| Compound | Symmetry | Theory | Remark | Result |
|---|---|---|---|---|
| C$_{19}$H$_{16}$N$_{4}$O (021) surface | Cc, monoclinic | ML-r2SCAN | - | surface formation energy 0.1 J/m² |
| ZrPt$_{5}$Sb (111) surface | P4/mmm, tetragonal | ML-RPBE | - | E$_{ad}$ of H using RPBE -0.4 eV |
| a-SiAsTe (atomic ratio Si:As:Te = 27:18:55) | - | an ML model of a learned potential | - | mass density 4.5 g/cm^3 |
| 1L-PdS$_{2}$/VTe$_{2}$ | - | ML-r2SCAN+rVV10 | - | unrelaxed W$_{sep}$ 0.3 J/m² |
| LuFeGe$_{2}$O$_{7}$ | P2$_{1}$/c, monoclinic | ML-r2SCAN+U | without LO-TO splitting | maximum zone-center phonon frequency (no LO-TO splitting) 891 cm-1 |
| Au (111) [Fm$\bar{3}$m]/BaAgSb (11$\bar{2}$0) [P6$_{3}$/mmc] junction | - | ML-r2SCAN+rVV10 | this method failed a lab check | interfacial work of separation 1.5 J/m² |
| Mn2CrSe6 | C2/m | ML-r2SCAN+rVV10 | without LO-TO splitting | maximum zone-center phonon frequency (no LO-TO splitting) 290 cm-1 |
| CsLaW$_{2}$O$_{8}$ | I$\bar{4}$, tetragonal | ML-r2SCAN | - | effective mass of electrons 3 mₑ |